According to ML-r²SCAN+rVV10, CrSb2S4Br in C2/m has an E_form of -0.60 eV atom⁻¹. According to ML-r2SCAN, the (0001) surface of AuB in P63/mmc has a surface energy σ of 0.96 J/m². At the ML-r²SCAN with HSE06's shift level, glassy Al82Bi5P13 (at.%) (remark: a learned potential made the glass; this method failed a lab check) shows an estimated E_g (Tauc) of 1.95 eV. At the ML-r²SCAN with HSE06's shift level, amorphous La66Hf21Ge13 oxide (remark: a learned potential made the glass; this method failed a lab check) shows an estimated E_g (Tauc) of 5.22 eV. According to ML-r²SCAN+rVV10, TiAl(101)/Al-terminated LiAlO2(101) (remark: this method failed a lab check) has a W_sep of 2.02 J/m². According to ML-r²SCAN+rVV10, CuAu(101)/CaO(001) (remark: this method failed a lab check) has a W_sep of 0.86 J/m². According to ML-r2SCAN, the Cu_Y + Y_Cu antisite pair in yttrium copper oxide (Y2CuO4) in Cmce (charge: 0) has an energy cost of swapping two nearby atoms of 2.45 eV. At the ML-r²SCAN+rVV10 with HSE06 band edges level, the 1L MoSi2N4/NbC(100) interface (remark: this method failed a lab check) shows an electron barrier height of 0.05 eV. At the ML-r2SCAN level, Cu2Ta3NbO11 in C2/c shows an ε_∞ of 6.55. According to ML-r²SCAN+rVV10, 2L-LuSBr (remark: this method failed a lab check) has a work of separation W_sep of 0.220 J/m². At the ML-DD-RSH-CAM level, silicon on the gadolinium site in La4Gd6Zn5S12O8 in Fd-3m (remark: further charges may be stable) shows a transition level ε(0/-1) measured from the VBM of 2.88 eV. According to ML-r2SCAN, Li6CaMg3Hg2P6 in R-3 has an ε_∞ of 8.2. According to ML-r²SCAN+rVV10 with HSE06 band edges, Pm-3m HfRu(110)/Fdd2 Ag2O3(010) (remark: this method failed a lab check) has an electron barrier height of 0.29 eV. According to ML-r2SCAN, Sr2Ge2Pt in Immm has an estimated band gap of 0.00 eV. According to ML-r2SCAN, Ca3AlTi2Si3Se14F in P-1 has a hole effective mass of 1.68 m₀. According to ML-HSE06, AgCuCdSiTeSe3 in P1 has an estimated band gap of 1.48 eV. According to ML-r²SCAN+rVV10, the (001) surface of YPbPS4 in Pnma has a surface energy σ of 0.33 J/m². According to ML-r²SCAN+rVV10, a (101) slab of strontium silver selenide (SrAg2Se2) in I4_1/amd (from the bulk band edges) has a VBM depth below vacuum of 5.20 eV. At the ML-HSE06 level, niobium on the polonium site in BeZnPo2 in I-42d (remark: further charges may be stable) shows a transition level ε(+1/0) measured from the VBM of 0.13 eV. According to ML-r²SCAN with HSE06 band edges, antisite sulfur on the tin sublattice in lanthanum silver tin sulfide (La3AgSnS7) in P6_3 (remark: further charges may be stable) has a transition level ε(0/-1) measured from the VBM of 1.54 eV. According to ML-G0W0 with spin-orbit coupling, ordered Tl3CuI1.75Br1.5Cl1.75 in P-1 has an estimated band gap of 1.54 eV. According to ML-r²SCAN+rVV10, rubidium gallium selenide (RbGaSe3) in C2/m has an E_form of -0.86 eV atom⁻¹. According to ML-r2SCAN, a (001) slab of copper beryllium phosphide (Cu29Be3P4) in Cm has an energy of adsorption of OH (r²SCAN meta-GGA) of -0.76 eV. At the ML-HSE06 level, interstitial Se in BaPt2Se3 in P41212 (remark: further charges may be stable) shows a transition level ε(+1/0) measured from the VBM of 0.18 eV.